Surrogate-model predictions

{"formula": "2H-MoS2", "case": "C on S's site next to Zn on Mo's site", "xc": "surrogate HSE06", "remark": "shallow levels aren't counted", "ε(-1/-2) above the valence band maximum [eV]": 0.86}
{"formula": "zircon (ZrSiO4)", "case": "C_O-Nb_Zr complex", "xc": "ML-estimated HSE06", "remark": "shallow levels aren't counted", "ε(+7/+5) − E_V [eV]": 1.42}
{"formula": "zinc-blende GaAs", "case": "1NN complex of As at a site normally held by Ga with substitutional Ti on the Ga site", "xc": "ML-estimated HSE06", "remark": "shallow levels aren't counted", "transition level above valence band (+1/0) [eV]": 0.85}
{"formula": "bixbyite Sc2O3", "case": "interstitial Na beside an Al atom occupying a Sc site", "xc": "surrogate HSE06", "remark": "shallow levels aren't counted", "location of ε(+2/+1) above the valence band edge [eV]": 0.29}